Approximate values: calculated results with some random noise added.

Within approximate r²SCAN, the triple acceptor level (3-/2-) above Ev for Sc on Al's site next to a vacancy of N in wurtzite AlN (P63mc) (remark: at or just beyond a band edge in HSE06) comes to about 4.90 eV.
Using approximate r²SCAN, we find that the Q (diffusion) for V_Nb-mediated Re_Nb diffusion in bcc niobium metal is about 4.47 eV.
In this work, the change in electron Schottky barrier height for the a-Ti0.33Si0.67/Si interface (sample 4) with C in a cavity of the amorphous film (site 1, no adjacent atoms) at the approximate r2SCAN (VASP, relaxed, force limit: 0.01) level is -0.01 eV.
Within the approximate r2SCAN+rVV10 with HSE06 band edges approximation, the electron barrier from Sr3SiO into Ca3BiN for the cubic Ca3BiN(110)/orthorhombic inverse perovskite Sr3SiO(100) interface takes the value about 0.32 eV.
Modelling the (Mg_Zr + Ga_Zr) complex in monoclinic zirconium dioxide (remark: the host may rearrange around Ga_Zr–Mg_Zr(-1)) with approximate r²SCAN, one finds that the metastable double acceptor level (2-/-) above Ev is 1.25 eV.
Result for substitutional B on the Ga site at the InAs/GaSb(001) interface (0.66×10¹⁴/cm²), approximate r²SCAN level, shift in band alignment of InAs with respect to GaSb: about 0.01 eV.
In approximate r²SCAN, the activation barrier for 3D migration (upper bound) associated with C hopping between interstitial positions in bulk 2H-tungsten diselenide (charge state 0) is 4.0 eV.
This section concerns Sb(0001) on MgWO4(010) (wolframite structure), whose Schottky barrier to the conduction band in approximate r2SCAN+rVV10 with HSE06 band edges is 1.25 eV.
The grain boundary segregation energy per defect obtained with approximate r2SCAN (VASP, on a learned potential's structure, grain ang: 14, mesh ang: 32, relaxed ang: 10) for the (11-21) ruthenium grain boundary containing an interstitial sulfur impurity in cavity 1 is -0.8 eV.
Note that the approximate r²SCAN energy on the In site in the third InP atomic layer relative to the main interface site for Ge substituting for Al or In at the In0.5Al0.5As/InP(001) interface (1.43×10¹⁴/cm²) is about 0.1 eV.
Property: Schottky barrier to the valence band; system: P63/mmc Ti2AlN(10-10) on R-3m SrNiF6(11-20) (remark: this method failed a lab check: a barrier's change between two metals on one substrate); approximate r2SCAN+rVV10 with HSE06 band edges value: 2.99 eV.
